PaAs (100) [Fm-3m]/Zr3GeO8 (001) [I-42m] | ML-r2SCAN+rVV10 (remark: this method failed a lab check) | ideal work of separation: 1.86 J m-2
ZrNi2Ga/GaN (000-1) interface | ML-r2SCAN with HSE06 band edges (remark: this method failed a lab check) | n-type SBH: 1.03 eV